Machine-learning estimates, not calculations

YPd3(111)/CuS(0001) junction by surrogate r2SCAN+rVV10 -> work per unit area to separate the interface into two free surfaces 2.1 J m⁻²
NdHg(111)/NiBr2(0001) junction by surrogate r2SCAN+rVV10 (remark: this method failed a lab check: work of separation) -> work per unit area to separate the interface into two free surfaces 0.9 J m⁻²
Pnnm NiSb2(101) on Fm-3m Cu(110) by surrogate r2SCAN+rVV10 -> work per unit area to separate the interface into two free surfaces 2 J m⁻²
Re(0001) coating on TiSi(110) by surrogate r2SCAN+rVV10 (remark: this method has passed no lab check, and failed one on pairs that react) -> reversible work per unit area to separate the interface into two free surfaces 3.8 J m⁻²
HfIr3(111)/monoclinic MoO2(010) junction by surrogate r2SCAN+rVV10 -> work per unit area to separate the interface into two free surfaces 3 J m⁻²
Ni3B(001)/cubic La(100) junction by surrogate r2SCAN+rVV10 -> work per unit area to separate the interface into two free surfaces 3.8 J m⁻²
LaZn(100)/NbGa3(112) junction by surrogate r2SCAN+rVV10 -> work per unit area to separate the interface into two free surfaces 2.5 J m⁻²
Nb5Si3(100)/FeNi3(100) junction by surrogate r2SCAN+rVV10 -> work per unit area to separate the interface into two free surfaces 4.9 J m⁻²